Values estimated by a neural network (not first-principles results).

[ML-r2SCAN+rVV10] Pnma SrV2O6(100)/F-43m GaAs(111)B, lattice match 3 (remark: this method failed a lab check): separation work = 0.50 J/m2
[ML-r2SCAN+rVV10] Ibam SiS2(010)/I-4 Cu2ZnSnS4(100) (remark: this method failed a lab check): separation work = 0.12 J/m2
[ML-r2SCAN+rVV10] I4/mmm Pt2Si(112)/Fd-3m MgAl2O4(100) (remark: this method failed a lab check): separation work = 1.61 J/m2
[ML-r2SCAN+rVV10] Fm-3m Pt(100)/Pn-3m Cu2O(110) (remark: this method failed a lab check): separation work = 2.43 J/m2